Estimated by a model fitted to DFT

[ML-predicted r2SCAN+rVV10] Ca(001)/rock salt-type LiF(110) stack (remark: this method failed a lab check: a work of adhesion's change between two substrates): interfacial cleavage energy = 0.6 J/m²
[ML-predicted r2SCAN+rVV10] Pt(111)/Nb₅Ge₃(110) junction: work of separation (WoS) = 5.3 J/m²
[ML-predicted r2SCAN+rVV10] Zr₃O(101̄1)/MgAl₂O₄(100) junction (remark: this method failed a lab check: work of separation): work of separation (WoS) = 2.7 J/m²
[ML-predicted r2SCAN+rVV10] ScTe(101̄0)/BeO(101̄0) junction (remark: this method failed a lab check: work of separation): work of separation (WoS) = 0.4 J/m²
[ML-predicted r2SCAN+rVV10] TiN(100)/CuSe₂(101) junction: work of separation (WoS) = 1.1 J/m²
[ML-predicted r2SCAN+rVV10] YCu₅(101̄0)/AuZn(100) junction: work of separation (WoS) = 3 J/m²
[ML-predicted r2SCAN+rVV10] Pm-3m YPd3(100) on Fm-3m VN(100): work of separation (WoS) = 2.4 J/m²
[ML-predicted r2SCAN+rVV10] TiC(100)/NaI(100) junction (remark: this method failed a lab check: work of separation): work of separation (WoS) = 0.3 J/m²
[ML-predicted r2SCAN+rVV10] NiSb₂(101)/YSb(100) junction: work of separation (WoS) = 1.1 J/m²
[ML-predicted r2SCAN+rVV10] Pm-3m VRh3(100) on P-31c Ti3O(0001): work of separation (WoS) = 6 J/m²
[ML-predicted r2SCAN+rVV10] B(112̄0)/GeAsSe(001) junction: work of separation (WoS) = 1.3 J/m²
[ML-predicted r2SCAN+rVV10] I4/mmm ZrAl3(001) on F-43m ZnS(100) (remark: this method failed a lab check: work of separation): work of separation (WoS) = 1.8 J/m²